# Learned estimates of DFT results for real and hypothetical materials (not calculations)

[ML-r²SCAN+rVV10] Ba2MgUS6 [P21/c]: hole effective mass = 2.1 m_e
[ML-DFT-r2SCAN] Li2PdGa [P63/mmc], (0001) surface: workfunction = 2.6 eV